glassy SiO2-ZrO2-SnO2 (31 mol% ZrO2 and 7 mol% SnO2, balance SiO2) by ML-r2SCAN+rVV10 (remark: a learned potential made the glass) → density 3.36 g/cm^3
amorphous In83Sn9W8 oxide by ML-r2SCAN+rVV10 (remark: a learned potential made the glass) → density 6.93 g/cm^3
melt-quenched amorphous W48Ni37Ir10P5 by ML-DFT-r2SCAN (remark: a learned potential made the glass) → density 15.81 g/cm^3
glassy Hf0.94Zr0.06O0.27N1.15 by ML-r2SCAN+rVV10 (remark: a learned potential made the glass) → density 10.11 g/cm^3